crystal; symmetry; functional; result
GaNi2Ir2; P4/mbm; ML-r2SCAN meta-GGA; interband imaginary permittivity ε″ at 1 eV 54.9
Au2SiTeS2; Cmc2_1; ML-r2SCAN meta-GGA; refraction index 2.80
Ga4IrRh3La2; P-4m2; ML-r2SCAN meta-GGA; longitudinal wave velocity 4.40 km/s
U8RbK7O28; P2_1/c; ML-r2SCAN meta-GGA; magnetization M 0.000 Bohr magnetons per atom